Estimates only: a machine-learned model predicted what each named method would give, and no value below is a calculation or measurement. Some random noise has been added.

[ML-predicted r2SCAN] The segregation energy (negative when the best interface site is more stable than a site inside the semiconductor) for one N atom in an interstitial position at the buried interface of HfRh-covered Si(001) (remark: an idealized interface) is -2.8 eV.
Turning to the Au interstitial where NbH2 meets Si(110) (remark: an idealized interface), the ML-predicted r2SCAN dopant segregation energy (best interface site relative to the semiconductor interior, negative if the interface is preferred) amounts to about -2.49 eV.
System: the nearest-neighbour configuration of Zn on the Mo sublattice and an extra C atom on the monolayer in monolayer MoS2 (remark: all defects neutral); functional: ML-predicted HSE06; pair binding energy: 1.7 eV.
The ML-predicted HSE06 functional places the neutral complex binding energy for β-Ga2O3 with Au at an interstitial site sitting right next to a single Ga vacancy at about 6.14 eV.
Turning to Ag(001)/Ti-ended Ti5Si3(0001) (Mn5Si3 structure) with 6.3 atoms of H per square nanometre between film and substrate (remark: this method has passed no lab check, and failed one on pairs that react), the ML-predicted r2SCAN+rVV10 relaxed film-substrate work of separation amounts to about 1.9 J/m².
The ML-predicted r2SCAN value of the segregation energy for the B_Ge substitutional defect located at the Ge(110)/Ni2Si boundary (remark: an idealized interface) is -0.9 eV.
Q: What is the ML-predicted r2SCAN segregation energy for the Al-on-Si substitution at the interface of SiGe(110) with an overlayer of GdSi (remark: an idealized interface)? A: -0.3 eV.
Density functional theory with ML-predicted HSE06 puts the neutral binding energy (referenced to the two isolated neutral defects, positive if pairing is favoured) for a single Mo atom replacing Si paired with one Br atom in place of a host Si atom at nearest-neighbour distance in silicon at 1.8 eV.
The table lists the ML-predicted r2SCAN best-site segregation energy (interface minus semiconductor interior) for an extra Ti atom between lattice sites in the interfacial region of amorphous HfO1.22N0.52/SiGe(001) (remark: an idealized interface; a learned potential made the glass) as about -2.5 eV.
Property: relaxed work of separation (impurity left on the energetically preferred surface); system: an interface holding 3.8e14 atoms/cm² of Mn between In(101) and C-ended W2C(110) (ζ-Fe2N structure) (remark: not checked against measurements); ML-predicted r2SCAN value: 1.9 J/m².
For Be at a site normally held by Ge at the interface of Ge(111) with an overlayer of Gd3Si5 (remark: an idealized interface), ML-predicted r2SCAN gives the segregation energy (best interface site versus semiconductor bulk, negative values favour pile-up) as -0.45 eV.
Going by ML-predicted HSE06, the binding energy (drop in energy from two distant neutral defects to one neutral pair) for the defect formed when the As monovacancy captures Zr at an interstitial site in zinc-blende BAs should be 4.9 eV.
The ML-predicted r2SCAN result for the interfacial segregation energy (energy at the preferred interface site, taking the semiconductor interior as zero) of the Be_Si substitutional defect at an interface site in the RhO2/SiGe(001) stack (remark: an idealized interface) is -1.89 eV.
Within ML-predicted r2SCAN, the segregation energy per atom (most stable interface position minus a position inside the semiconductor) for the Co interstitial at the boundary between Si(001) and a film of amorphous Sc0.9Al0.1O1.5 (remark: an idealized interface; a learned potential made the glass) comes to -0.27 eV.
